# Values estimated by a neural network for possibly hypothetical materials

The (001) surface plane of monoclinic Na3HoBr6 (sodium holmium bromide) (space group P21/c, No. 14) (from the bulk band edges) was studied in ML-HSE06 (remark: 4f levels left out), where its E_vac − E_VBM equals 7.50 eV.

silver containing dissolved lithium at 900 kelvin was studied in ML-r²SCAN, where its GB segregation free energy equals -0.08 eV.